At the ML-r2SCAN with spin–orbit coupling level, Pb5H3N3OS (C2/c, no. 15) shows a SOC-induced conduction-band spin splitting of 0 meV. According to ML-r2SCAN with spin–orbit coupling, Tl2PaCl6 (P21/c) has a SOC-induced conduction-band spin splitting of 0 meV. According to ML-r2SCAN with spin–orbit coupling, La3Sm2V2Ag3O12 (R-3m) has a SOC-induced conduction-band spin splitting of 0 meV. According to ML-r2SCAN with spin–orbit coupling, C20H16Br4O4 (P-1) has a SOC-induced conduction-band spin splitting of 0 meV. At the ML-r2SCAN with spin–orbit coupling level, O10H13Br2N (Amm2, no. 38) shows a SOC-induced conduction-band spin splitting of 0 meV. According to ML-r2SCAN with spin–orbit coupling, K2LiLaSe2O (P2_1/c, no. 14) has a SOC-induced conduction-band spin splitting of 0 meV. At the ML-r2SCAN with spin–orbit coupling level, AgInSiTe4 (I-4m2, no. 119) shows a SOC-induced conduction-band spin splitting of 0 meV. At the ML-r2SCAN with spin–orbit coupling level, Ge9H16N2O7S (P2_1, no. 4) shows a SOC-induced conduction-band spin splitting of 0 meV. According to ML-r2SCAN with spin–orbit coupling, BaCaSiO4 (P21/m) has a SOC-induced conduction-band spin splitting of 0 meV. At the ML-r2SCAN with spin–orbit coupling level, NaBaSbCl6 (P312, no. 149) shows a SOC-induced conduction-band spin splitting of 102 meV. At the ML-r2SCAN with spin–orbit coupling level, KAuPbH6 (F-43m) shows a SOC-induced conduction-band spin splitting of 47 meV. According to ML-r2SCAN with spin–orbit coupling, Rb3Co2H9 (P6_3/mmc, no. 194) has a SOC-induced conduction-band spin splitting of 0 meV.